Surrogate-model predictions

## 2H-WSe2 (P63/mmc), B on W's site next to Sn on W's site
ML-predicted HSE results
pairing energy (E$_F$ at the VBM, positive = bound): 0.45 eV

## beta-Si3N4 (P63/m), Lu on Si's site next to Ti on Si's site
estimated HSE results
pairing energy ((Lu$_\text{Si}$–Ti$_\text{Si}$)$^{-1}$ from Lu$_\text{Si}^{-1}$ + Ti$_\text{Si}^{0}$, positive = bound): 0.12 eV

## sapphire (aluminium oxide), Al-site Fe paired with Al-site Ge (Fe$_\text{Al}$–Ge$_\text{Al}$)
ML-estimated HSE results
remark: shallow levels aren't counted
(+1/0) CTL above the VBM: 3.65 eV

## zinc blende cadmium telluride (No. 216), migration of the W$_\text{Cd}$–V$_\text{Cd}$ pair, charge state -3
surrogate HSE results
migration barrier: 1.6 eV